# Approximate values from a learned model for possibly hypothetical materials (not simulated directly)

Ta4N5(100) (I4/m) on Ag3PS4(100) (Pmn21)
functional: ML-r²SCAN+rVV10 with HSE06 band edges
remark: this method failed a lab check
n-type SBH: 1.0 eV

Nd2Ti3O9 in Cm, interstitial O, in the growth that favours it most
functional: ML-r²SCAN with HSE06 band edges
remark: further charges may be stable
ΔH_f (E_F = E_VBM + E_g/2): 2.3 eV

Mg4ZnGa5 in P4/mmm, No. 123
functional: ML-DFT (r2SCAN)
estimated energy gap: 0.0 eV

single-layer MoSi2N4 contacted by VN(100)
functional: ML-r²SCAN+rVV10
work per unit area to rigidly separate the interface: 0.4 J m⁻²

YPu3S2NO in I-4m2, No. 119
functional: ML-DFT (r2SCAN)
estimated energy gap: 0.0 eV

Pd8Sb2Te in C2/m
functional: ML-DFT-PBEsol
modulus of elasticity in shear: 31 GPa

Ba6ZrO8 in Fm-3m, No. 225, O vacancy (V_O)
functional: ML-r²SCAN with HSE06 band edges
remark: further charges may be stable
transition level ε(0/+) measured from the VBM: 3.8 eV

Na3Cd2Co5Cu2S12 in P3m1, No. 156
functional: ML-hybrid DFT (HSE06)
estimated energy gap: 1.1 eV

GaP0.4375As0.5625–Ga0.3125Al0.6875As heterointerface grown on In0.375Ga0.625As(001)
functional: ML-HSE06 + spin-orbit coupling
remark: this method failed a lab check
conduction-band edge of Al0.6875Ga0.3125As above that of GaAs0.5625P0.4375: 0.2 eV

Bi2Se3(0001) (R-3m)/Na3P(0001) (P63/mmc) heterostructure
functional: ML-r²SCAN+rVV10 with HSE06 band edges
valence-band edge of Bi2Se3 above that of Na3P: -0.8 eV

Cs2Cl in I4/mmm, No. 139, (101)-oriented surface
functional: ML-r²SCAN+rVV10
work function: 1.8 eV

TiFe2/Ge(001)
functional: ML-DFT (r2SCAN)
interface energy per unit area: 1.8 J m⁻²

NaGeBO4 in I-4
functional: ML-DFT (r2SCAN)
modulus of elasticity in shear: 49 GPa

PtY/a-ZrO2 stack, with 4.5 interfacial O atoms per nm²
functional: ML-DFT (r2SCAN)
remark: a learned potential made the glass
unrelaxed W_ad: 3.8 J m⁻²

AgCo2SbO4 in Immm, No. 71
functional: ML-r²SCAN+rVV10
estimated energy gap: 0.1 eV

Na2GaI6 in R-3, No. 148, (0001)-oriented surface
functional: ML-r²SCAN+rVV10
VBM depth below vacuum: 6.7 eV

Ta2AlC in P63/mmc, No. 194, (0001)-oriented surface
functional: ML-DFT (r2SCAN)
work function: 4.7 eV

a-B20Co19Fe61
functional: ML-DFT (r2SCAN)
remark: a learned potential made the glass; the modulus is about 15% above a fully relaxed glass's
tensile modulus: 178 GPa

SrScAgS3 in Cmcm, No. 63
functional: ML-r²SCAN+rVV10
modulus of elasticity in shear: 29 GPa

Bi(0001) deposited on rutile-structured SiO2(100)
functional: ML-r²SCAN+rVV10 with HSE06 band edges
n-type SBH: 2.0 eV

Pb6Te6S17 in P21212, No. 18
functional: ML-hybrid DFT (HSE06)
estimated energy gap: 1.6 eV

ZrPSe in Immm, (001) surface
functional: ML-DFT (r2SCAN)
work function: 5.2 eV

AlCo4Si4Pd3 in P4mm
functional: ML-DFT (r2SCAN)
bulk modulus B_0: 201 GPa

Hg2In4O2SeS4Cl2 in P1, No. 1
functional: ML-r²SCAN+rVV10
modulus of elasticity in shear: 12 GPa